- cubic Rb2WSiN4 [F-43m]: ML-r2SCAN mean lattice thermal conductivity with one isotope of each element at 300 K by the Boltzmann equation in r2SCAN 5.6 W/(m K)
- tetragonal Hf2RuPtSn2 [P-4m2], temperature: 300: ML-r2SCAN mean lattice thermal conductivity with one isotope of each element at 300 K by the Boltzmann equation in r2SCAN 13.0 W/(m K)
- Ti4ZnCdO12 [Cm], at 300 K: ML-r2SCAN+U isotopically pure lattice thermal conductivity 2.54 W/(m K)
- trigonal TlAg3S2 [P-3m1], temperature: 300: ML-r2SCAN mean lattice thermal conductivity with one isotope of each element at 300 K by the Boltzmann equation in r2SCAN 0.44 W/(m K)
- tetragonal NaYbMo2O8 [I-4], 300 K: ML-r2SCAN isotopically pure lattice thermal conductivity 2.37 W/(m K)
- Cu2MgSe2 [R-3m], at 300 K: ML-r2SCAN isotopically pure lattice thermal conductivity 1.14 W/(m K)
- triclinic molybdic anhydride [P-1]: ML-r2SCAN mean lattice thermal conductivity with one isotope of each element at 300 K by the Boltzmann equation in r2SCAN 5.5 W/(m K)
- rhombohedral Bi3YSe6 [R-3]: ML-r2SCAN+rVV10 mean lattice thermal conductivity with one isotope of each element at 300 K by the Boltzmann equation in r2SCAN 0.95 W/(m K)
- monoclinic Ni2Zr(P2O7)2 [C2/c], 300 K: ML-r2SCAN+U isotopically pure lattice thermal conductivity 2.52 W/(m K)
- Sr2Ge7O16 [P-4b2], at 300 K: ML-r2SCAN isotopically pure lattice thermal conductivity 1.92 W/(m K)
- monoclinic ordered Cd0.5Zn0.5P2 [Cc], 300 K: ML-r2SCAN+rVV10 isotopically pure lattice thermal conductivity 8.7 W/(m K)
- K4HfMnV2FeO10 [P1], at 300 K: ML-r2SCAN+U isotopically pure lattice thermal conductivity 1.79 W/(m K)
- monoclinic Ba5Mg9Mn2Te12S6 [Pm]: ML-r2SCAN+rVV10 mean lattice thermal conductivity with one isotope of each element at 300 K by the Boltzmann equation in r2SCAN 0.80 W/(m K)
- BaSr2Sb2O8 [P4/mmm], at 300 K: ML-r2SCAN isotopically pure lattice thermal conductivity 3.00 W/(m K)
- monoclinic strontium tellurate [P2_1/c]: ML-r2SCAN mean lattice thermal conductivity with one isotope of each element at 300 K by the Boltzmann equation in r2SCAN 2.36 W/(m K)
- orthorhombic NH4RbSO4 [Pnma], 300 K: ML-r2SCAN isotopically pure lattice thermal conductivity 0.95 W/(m K)